Surrogate-model predictions for real and hypothetical materials (not simulated directly).

Q: What does ML-r2SCAN and r2SCAN+rVV10 give for Zn2TeS [P-4m2]?
A: The ε∞ is 6.7.

Task: estimate the ML-DFT-r2SCAN result for LiB2TaO6 [P21/c, no. 14].
Answer: ε∞ 3.5

Q: What does ML-DFT-r2SCAN give for CuMnO3 [Cmme, no. 67]?
A: The optical dielectric constant calculated with r2SCAN is 9.

Q: What does ML-DFT-HSE06 give for Pb6SeS5 [C2/m, no. 12]?
A: The ε∞ is 14.